Estimates, from a fitted model

# ML-estimated ε_∞; ML-estimated modulus of elasticity [gigapascals]; ML-estimated point of fusion [K]
SbP: 23.7 69 916
Tm4S3N2: 5.8 119 2106
Sr2Co(ClS)2: 4.28 60 1295
barium zinc iron oxide (Ba2Zn2Fe12O22): 4.93 145 1624
barium silver fluoride (Ba3Ag2F8): 2.36 45.4 1109
Cs5ReO6: 3.42 30.2 1021
Pb2ZnSi2O7 (space group No. 15): 3.66 90 1300
cadmium tin telluride (Cd0.5Sn0.5Te): 17.9 44.3 964
neodymium manganese copper oxide (Nd2MnCuO6): 6.3 166 1799
Al0.12Ga0.38In0.5As0.25P0.75: 9.3 99 1298
lutetium copper oxide (Lu2CuO4) (space group No. 139): 5.8 185 2037
TlAlS2: 6.0 40.5 1148
cesium strontium nitride (Cs4SrN2): 5.8 16.2 696
lead magnesium niobium sulfide (Pb1.83Mg0.31Nb1.69S6.39): 9.9 54 1216
Al0.28In0.04C0.51Fe0.17N: 3.88 100 1212